Estimates for ideal, clean interfaces

Formula, Theory, Remark, Interfacial work of separation [J m⁻²]
Fm-3m Li2Se(111) on I4/mmm Ba4As2O(110), surrogate r2SCAN+rVV10, -, 0.5
tetragonal SrO₂(001) with a cubic BaSe(100) overlayer, surrogate r2SCAN+rVV10, -, 0.46
cubic BaZrO₃(100) with a cubic InAs(110) overlayer, surrogate r2SCAN+rVV10, -, 0.68
cubic Ir(110) with a tetragonal Nb₅Si₃(110) overlayer, surrogate r2SCAN+rVV10, -, 5.73
body-centered cubic Li(110) with a cubic SrHg(111) overlayer, surrogate r2SCAN+rVV10, -, 1.12
AgMg(110) bonded to FeSi-structured RhSi(110), surrogate r2SCAN+rVV10, "this method has passed no lab check, and failed one on pairs that react", 2.28
Im-3m Ta(100) on I41/a HfGeO4(103), surrogate r2SCAN+rVV10, this method failed a lab check: work of separation, 3.6
R3m InSe(0001) on Fm-3m Li2Te(111), surrogate r2SCAN+rVV10, -, 0.24
orthorhombic BaBr₂(100) with an orthorhombic WP₂(010) overlayer, surrogate r2SCAN+rVV10, this method failed a lab check: work of separation, 0.59
Pd(111) bonded to TiAl-terminated antiperovskite-structured Ti₃AlC(111), surrogate r2SCAN+rVV10, "this method has passed no lab check, and failed one on pairs that react", 5.27
hexagonal AlB₂(101̄2) with a TaN(101̄0) (P6̄m2) overlayer, surrogate r2SCAN+rVV10, -, 2.97
A15 Nb₃Te(100) with a tetragonal SrNb₄O₆(001) overlayer, surrogate r2SCAN+rVV10, -, 1.72
tetragonal BiOCl(001) with a MgCu2-type NdPt₂(111) overlayer, surrogate r2SCAN+rVV10, this method failed a lab check: work of separation, 1.06
tetragonal Nb₃Si(100) with a hexagonal Ti₃Se₄(101̄0) overlayer, surrogate r2SCAN+rVV10, -, 2.36
monoclinic ZrS₃(001) with a hexagonal TaB₂(101̄2) overlayer, surrogate r2SCAN+rVV10, this method failed a lab check: work of separation, 2.1
cubic RuSe₂(100) with a cubic ZnFe₂O₄(100) overlayer, surrogate r2SCAN+rVV10, -, 1.76